# Surrogate-model predictions for known or invented materials

| Compound | Symmetry | System | Theory | Remark | Result |
|---|---|---|---|---|---|
| Sn$_{3}$HfY$_{4}$Sr$_{2}$N$_{10}$ | Pnn2 | - | ML-r²SCAN | - | K$_{0}$ 124 GPa |
| RbClO4 | P63mc | Rb migration by the interstitial mechanism, charge: 2, path: the easiest | ML-r²SCAN on a learned potential's paths | - | barrier height for migration 0.36 eV |
| cubic BP (100) grown on cubic GaAs (100) | - | - | ML-r²SCAN+rVV10 with HSE06 band edges | - | valence band offset of BP with respect to GaAs -0.10 eV |
| zinc tungsten germanium oxide glass (Zn$_{0.61}$W$_{0.27}$Ge$_{0.12}$O$_{1.66}$) | - | - | ML-r²SCAN+rVV10 | a learned potential made the glass | Young's modulus 62 GPa |
| F-43m ZnSe(111)A on Pnma BaI2(001) | - | - | ML-r²SCAN+rVV10 with HSE06 band edges | - | valence band offset of ZnSe with respect to BaI$_{2}$ 0.78 eV |
| Fe2CuGe | P63/mmc | neutral Ge vacancy, Ge-rich | ML-r²SCAN | - | ΔE$_{f}$ 1.62 eV |
| Hf$_{2}$CuAgGeBiPd$_{2}$ | Amm2 | - | ML-r²SCAN | - | Drude plasma frequency 3.06 eV |
| Mo$_{2}$N (001)/Fe (110) interface | - | - | ML-r²SCAN+rVV10 | this method failed a lab check | interfacial cleavage energy 3.91 J/m² |